Machine-learning estimates, not calculations

Within ML-estimated r²SCAN+rVV10, Pm-3n Mo3Ge(100) on Pm-3m YAg(110) is found to have a work per unit area to separate the interface into two free surfaces of 2.92 J m⁻².
cubic Ca(110) covered by cubic LaPt2(110) was studied in ML-estimated r²SCAN+rVV10, where its work per unit area to separate the interface into two free surfaces equals 2.33 J m⁻².
orthorhombic Ca2Ge(100) covered by tetragonal SrGa4(101) was studied in ML-estimated r²SCAN+rVV10 (remark: this method failed a lab check: work of separation), where its work per unit area to separate the interface into two free surfaces equals 1.73 J m⁻².
Within ML-estimated r²SCAN+rVV10, monoclinic Ga2O3(100) covered by tetragonal CoPt(001) (remark: this method failed a lab check: work of separation) is found to have a work per unit area to separate the interface into two free surfaces of 1.06 J m⁻².
orthorhombic TlAgTe(001) covered by trigonal TiTe2(0001) was studied in ML-estimated r²SCAN+rVV10 (remark: this method failed a lab check: work of separation), where its work per unit area to separate the interface into two free surfaces equals 0.27 J m⁻².
cubic BaZrO3(100) covered by cubic SrTe(100) was studied in ML-estimated r²SCAN+rVV10, where its work per unit area to separate the interface into two free surfaces equals 0.65 J m⁻².
Fd-3m Bi2Ir2O7(100) on Pm-3m HfRu(100) was studied in ML-estimated r²SCAN+rVV10, where its work per unit area to separate the interface into two free surfaces equals 5.54 J m⁻².
orthorhombic Hf3AlN(021) covered by tetragonal Ni3P(110) was studied in ML-estimated r²SCAN+rVV10, where its work per unit area to separate the interface into two free surfaces equals 4.01 J m⁻².
Within ML-estimated r²SCAN+rVV10, orthorhombic LaAsTe(001) covered by rhombohedral RbDyS2(10-11) is found to have a work per unit area to separate the interface into two free surfaces of 0.87 J m⁻².
Within ML-estimated r²SCAN+rVV10, R-3m YOF(01-12) on Fm-3m K2O(111) is found to have a work per unit area to separate the interface into two free surfaces of 0.36 J m⁻².
orthorhombic LaGaO3(110) covered by C15 YPt2(111) was studied in ML-estimated r²SCAN+rVV10 (remark: this method failed a lab check: work of separation), where its work per unit area to separate the interface into two free surfaces equals 2.09 J m⁻².
Within ML-estimated r²SCAN+rVV10, cubic BaS(100) covered by orthorhombic GeSe(100) is found to have a work per unit area to separate the interface into two free surfaces of 0.51 J m⁻².
Within ML-estimated r²SCAN+rVV10, rhombohedral Ga2O3(0001) covered by trigonal GaAsO4(0001) is found to have a work per unit area to separate the interface into two free surfaces of 2.41 J m⁻².
Ca(111) on Mo-terminated Mo3Si(110) was studied in ML-estimated r²SCAN+rVV10 (remark: this method has passed no lab check, and failed one on pairs that react), where its reversible work per unit area to separate the interface into two free surfaces equals 2.34 J m⁻².
rock-salt MgO(100) covered by rock-salt TbTe(100) was studied in ML-estimated r²SCAN+rVV10 (remark: this method failed a lab check: work of separation), where its work per unit area to separate the interface into two free surfaces equals 0.34 J m⁻².
wurtz-stannite Cu2ZnSiS4(010) covered by InSe(0001) [P63/mmc] was studied in ML-estimated r²SCAN+rVV10, where its work per unit area to separate the interface into two free surfaces equals 0.26 J m⁻².
B2 VTc(111) covered by monoclinic TaAs2(20-1) was studied in ML-estimated r²SCAN+rVV10, where its work per unit area to separate the interface into two free surfaces equals 3.46 J m⁻².
Within ML-estimated r²SCAN+rVV10, cubic LiBr(100) covered by orthorhombic YSi(001) (remark: this method failed a lab check: work of separation) is found to have a work per unit area to separate the interface into two free surfaces of 0.55 J m⁻².
Within ML-estimated r²SCAN+rVV10, P6/mmm YGa2(0001) on P4/nmm BaHfN2(001) (remark: this method failed a lab check: work of separation) is found to have a work per unit area to separate the interface into two free surfaces of 1.21 J m⁻².
cubic BaTe(100) covered by β-TeO3(01-12) was studied in ML-estimated r²SCAN+rVV10, where its work per unit area to separate the interface into two free surfaces equals 2.01 J m⁻².
Im-3m Ta(111) on Fm-3m Rh2P(110) was studied in ML-estimated r²SCAN+rVV10, where its work per unit area to separate the interface into two free surfaces equals 4.73 J m⁻².
cubic RbCl(110) covered by orthorhombic Ir2Si(001) was studied in ML-estimated r²SCAN+rVV10 (remark: this method failed a lab check: work of separation), where its work per unit area to separate the interface into two free surfaces equals 0.61 J m⁻².
Fm-3m Ag(110) on I-43d Bi4Si3O12(110) was studied in ML-estimated r²SCAN+rVV10 (remark: this method failed a lab check: work of separation), where its work per unit area to separate the interface into two free surfaces equals 0.75 J m⁻².
Ni(001) on PbF2(111) was studied in ML-estimated r²SCAN+rVV10 (remark: this method failed a lab check: a work of adhesion's change between two substrates), where its reversible work per unit area to separate the interface into two free surfaces equals 0.97 J m⁻².
Within ML-estimated r²SCAN+rVV10, Pnma Ir2Si(001) on P63/mmc Pt2B(0001) is found to have a work per unit area to separate the interface into two free surfaces of 3.6 J m⁻².
fcc Pt(111) covered by hexagonal Ti5Si3(0001) was studied in ML-estimated r²SCAN+rVV10, where its work per unit area to separate the interface into two free surfaces equals 5.52 J m⁻².
Within ML-estimated r²SCAN+rVV10, β-Ta2N(10-10) covered by tetragonal Nb3Si(100) is found to have a work per unit area to separate the interface into two free surfaces of 5.09 J m⁻².
Within ML-estimated r²SCAN+rVV10, cubic TiNiSn(110) covered by fcc Pd(111) (remark: this method failed a lab check: work of separation) is found to have a work per unit area to separate the interface into two free surfaces of 4.18 J m⁻².
Within ML-estimated r²SCAN+rVV10, Pnma PtSi(100) on P4/nmm SrHCl(001) (remark: this method failed a lab check: work of separation) is found to have a work per unit area to separate the interface into two free surfaces of 0.36 J m⁻².
Within ML-estimated r²SCAN+rVV10, cubic Cu3TaSe4(110) covered by cubic InSb(110) is found to have a work per unit area to separate the interface into two free surfaces of 0.55 J m⁻².
Ir(111) on Mo2C(110) (ζ-Fe2N structure) was studied in ML-estimated r²SCAN+rVV10 (remark: this method has passed no lab check, and failed one on pairs that react), where its reversible work per unit area to separate the interface into two free surfaces equals 4.65 J m⁻².
fcc Pt(100) covered by NiAs-type RhTe(10-10) was studied in ML-estimated r²SCAN+rVV10, where its work per unit area to separate the interface into two free surfaces equals 2.39 J m⁻².